Properties predicted by machine learning for real and hypothetical materials (not simulated directly)

We ran ML-r2SCAN on an amorphous SiO$_{2}$–HfO$_{2}$ dielectric stack incorporating a layer of C–Gd–O with cation fractions of 50% C and 50% Gd (remark: a learned potential made the glass; this method failed a lab check; the HfO2 is largely crystalline) and found that its threshold shift is -0.48 V.
We ran ML-r2SCAN on SiO$_{2}$/HfO$_{2}$ (amorphous, oxide dipole layer with Ta/Sc = 50/50, Ta + Sc dose: 10.9×10¹⁴ atoms/cm²) (remark: a learned potential made the glass; this method failed a lab check; the HfO2 is largely crystalline) and found that its threshold shift is -0.10 V.
We ran ML-r2SCAN on the a-SiO$_{2}$/sodium oxide/a-HfO$_{2}$ heterostructure (remark: a learned potential made the glass; this method failed a lab check; the HfO2 is largely crystalline) and found that its threshold shift is -1.63 V.
We ran ML-r2SCAN on amorphous SiO2/HfO2 with an oxide layer of 75% Mg and 25% Sc (remark: a learned potential made the glass; this method failed a lab check; the HfO2 is largely crystalline) and found that its threshold shift is -0.31 V.
We ran ML-r2SCAN on an amorphous SiO$_{2}$–HfO$_{2}$ dielectric stack incorporating a layer of Al–Sn–O with cation fractions of 75% Al and 25% Sn (remark: a learned potential made the glass; this method failed a lab check; the HfO2 is largely crystalline) and found that its threshold shift is 0.09 V.
We ran ML-r2SCAN on amorphous SiO2/HfO2 with an oxide layer of 75% Sn and 25% Ho (remark: a learned potential made the glass; this method failed a lab check; the HfO2 is largely crystalline) and found that its threshold shift is -0.09 V.
We ran ML-r2SCAN on an amorphous SiO$_{2}$–HfO$_{2}$ dielectric stack incorporating a layer of Tb–La–O with cation fractions of 50% Tb and 50% La (remark: a learned potential made the glass; this method failed a lab check; the HfO2 is largely crystalline) and found that its threshold shift is -0.54 V.
We ran ML-r2SCAN on an amorphous SiO$_{2}$–HfO$_{2}$ dielectric stack whose terbium oxide interlayer contains 10.9×10¹⁴ cations per square centimetre (remark: a learned potential made the glass; this method failed a lab check; the HfO2 is largely crystalline) and found that its threshold shift is -0.41 V.